Machine-learning estimates, not calculations

When the P_Hf-Si_Hf complex in polar orthorhombic HfO2 is calculated with ML-estimated HSE06, the fixed-charge binding energy (q = -1) is 0.94 eV.
We ran ML-predicted HSE06 on the Ga_Si-Sn_Si complex in 4H-SiC and found that its fixed-charge binding energy (q = 0) is 0 eV.
When In on Al's site next to interstitial N in wurtzite AlN is calculated with surrogate HSE06, the binding energy of the complex formed via In_Al(0) + N_i(-3) → In_Al–N_i(-3) is 0.2 eV.
When interstitial Co next to interstitial Co in silicon is calculated with ML-estimated HSE06, the binding energy of the pair in charge state +1 is 0.2 eV.
When substitutional Ba on the Ga sublattice paired with a Li interstitial in wurtzite GaN is calculated with ML-predicted HSE06, the binding energy (positive if they attract) (Ba_Ga(-1) + Li_i(+1) → Ba_Ga–Li_i(0)) is 0.78 eV.
We ran ML-predicted HSE06 on the Ge_Al-P_Al pair in θ-Al2O3 and found that its association energy for Ge_Al(-1) + P_Al(0) → Ge_Al–P_Al(-1) is 0.66 eV.